Machine-learning estimates, not calculations

| Formula | Method | Remark | Work of separation [J/m²] |
|---|---|---|---|
| cubic TbNiSb (110) with a cubic InSb (100) overlayer | surrogate r2SCAN+rVV10 | - | 1.29 |
| hexagonal ZnS (10-10) [4H polytype] with a tetragonal Pt<sub>2</sub>Si (100) overlayer | surrogate r2SCAN+rVV10 | this method failed a lab check: work of separation | 1.25 |
| cubic Al (111) with a cubic BaNbO<sub>3</sub> (110) overlayer | surrogate r2SCAN+rVV10 | - | 1.21 |
| trigonal MgO<sub>2</sub>H<sub>2</sub> (0001) with a cubic AlAs (110) overlayer | surrogate r2SCAN+rVV10 | - | 0.29 |
| rhombohedral SrSn<sub>2</sub>As<sub>2</sub> (0001) with a cubic CoSi (111) overlayer | surrogate r2SCAN+rVV10 | - | 1.64 |
| orthorhombic SrCaGe (001) with a cubic HoHg (100) overlayer | surrogate r2SCAN+rVV10 | this method failed a lab check: work of separation | 1.61 |
| orthorhombic BiNbO<sub>4</sub> (110) with a hexagonal WC (10-10) overlayer | surrogate r2SCAN+rVV10 | this method failed a lab check: work of separation | 1.01 |
| tetragonal CsN<sub>3</sub> (100) with a cubic Nb (100) overlayer | surrogate r2SCAN+rVV10 | this method failed a lab check: work of separation | 1.18 |
| hexagonal Os (0001) with a cubic Mo (110) overlayer | surrogate r2SCAN+rVV10 | - | 6.02 |
| cubic SrO (100) with a tetragonal Cu<sub>2</sub>ZnSnS<sub>4</sub> (100) overlayer | surrogate r2SCAN+rVV10 | - | 0.34 |
| rhombohedral Bi (0001) with a trigonal Ag<sub>2</sub>F (01-11) overlayer | surrogate r2SCAN+rVV10 | - | 0.73 |
| Pm-3n Nb3Sn(100) on Im-3m Fe(110) | surrogate r2SCAN+rVV10 | - | 3.84 |